Output of a DFT surrogate for materials that may not exist (not first-principles results):

We ran ML-r2SCAN meta-GGA on Zn2Pt10Sr (Fmmm) and found that its G-modulus is 62 GPa. We ran ML-r2SCAN meta-GGA on AlCrO2 (P2/c) and found that its G-modulus is 100 GPa.